Estimates from a network trained on simulations (not calculations):

Crystal	Space group	System	Functional	Remark	Result
Pt4Ge3As	Pm	-	ML-DFT-r2SCAN	-	bulk modulus 158 GPa
TiSn3O8	Immm	-	ML-DFT-r2SCAN	-	mean linear thermal expansion at 300 K 4.3 ppm/K
crystalline TaTiC2/a-Al2O3	-	-	ML-DFT-r2SCAN	a learned potential made the glass; this method failed a lab check	effective work function 3.95 eV
PdAg3Zn4	Pmna	-	ML-DFT-r2SCAN	-	predicted band gap 0.00 eV
CaMg3(CO3)4	R32	Li substituting for Mg (Li_{Mg})	ML-r2SCAN with HSE06 band edges	further charges may be stable	transition level above valence band (0/-1) 1.90 eV
Hg0.375Cd0.625Te/Cd0.4375Mg0.5625Te on InP(001)	-	-	ML-HSE06+SOC	this method failed a lab check	electron barrier from the first layer into the second 0.77 eV
Li2HgTe2	I4/mmm	Te-site vacancy (V_{Te}), Δμ at the growth limit of lowest defect ΔH_f	ML-r2SCAN with HSE06 band edges	further charges may be stable	formation energy with Fermi level in mid gap 1.15 eV
MgZn4CdTe6	P63/mmc	-	ML-r2SCAN+rVV10	-	bulk modulus 49.2 GPa
YN	Fm-3m	Mg substituting for Y (Mg_{Y}), Δμ at the growth limit of lowest defect ΔH_f	ML-r2SCAN with HSE06 band edges	further charges may be stable	formation energy with Fermi level in mid gap 1.59 eV
Hf5Zn4	P41212	(2 1 0) surface	ML-DFT-PBEsol	-	surface energy 2.06 J/m²
single-layer GaS contacted by Pb(100)	-	-	ML-r2SCAN+rVV10	-	unrelaxed work of separation 0.25 J/m²
ordered Sc3AsSe0.5S1.5	C2/m	(4 0 -1) surface	ML-r2SCAN+rVV10	-	work function 3.12 eV